A fitted model's guesses for materials that may not exist (not calculations).

ML-DFT (r2SCAN) predicts that In₂Au₂Th (space group Amm2, orthorhombic) has a bulk modulus of 98 GPa.

ML-r²SCAN+rVV10 predicts that Ag2PdSnF8 (space group P-1) has a bulk modulus of 36.9 GPa.

ML-DFT (r2SCAN) predicts that Bi15Sc16GaO48 (space group P-1) has a bulk modulus of 114 GPa.

ML-DFT-PBEsol predicts that Rh₃Mo₄NbSr₃K₃O₂₀ (space group Fddd, orthorhombic) has a bulk modulus of 202 GPa.

ML-r²SCAN+rVV10 predicts that S₁₀Sr₃ (space group R3̄m, rhombohedral) has a bulk modulus of 34.2 GPa.

ML-r²SCAN+rVV10 predicts that In₃KRb₂Te₆ (space group Ibam, orthorhombic) has a bulk modulus of 18.9 GPa.

ML-DFT (r2SCAN) predicts that RbCs₂F₆ (space group Fm3̄m, cubic) has a bulk modulus of 19.5 GPa.

ML-r²SCAN+rVV10 gives Rb₄CsGeB₃Cl₁₃ (space group P1̄, triclinic) a bulk modulus of 14.0 GPa.

ML-DFT (r2SCAN) predicts that V₂CrLaO₈ (space group P3̄m1, trigonal) has a bulk modulus of 118 GPa.

ML-DFT (r2SCAN) gives CoPa₃Hf₂Sb₂ (space group P6/m, hexagonal) a bulk modulus of 112 GPa.

ML-DFT (r2SCAN) predicts that Ru₄Ba₇O₁₅H₂ (space group R3̄m, rhombohedral) has a bulk modulus of 98 GPa.

ML-DFT (r2SCAN) gives Tl2MoO6 (space group P42/mnm) a bulk modulus of 154 GPa.

ML-DFT (r2SCAN) predicts that Tc11Sn8 (space group Pnma) has a bulk modulus of 162 GPa.

ML-DFT (r2SCAN) predicts that PdHoP (space group Pnma, orthorhombic) has a bulk modulus of 131 GPa.

ML-DFT (r2SCAN) predicts that AlHf3N4 (space group Pm-3m) has a bulk modulus of 265 GPa.

ML-r²SCAN+rVV10 predicts that C₂F₆ (space group R3̄, rhombohedral) has a bulk modulus of 11.3 GPa.